Figure 3. Structure of Pb0.04Cd0.96I2, whose ML-estimated band gap is 3.30 electron-volts.

Na3Sb5S10 datasheet
ML-estimated band gap (typ.): 2.11 eV

The ML-estimated φ exhibited by SO (P21/c) is 5.37 electronvolts.

Reminder to self: ML-estimated volume resistivity of Li2Cu2Ru4S9 = 480 μΩ cm.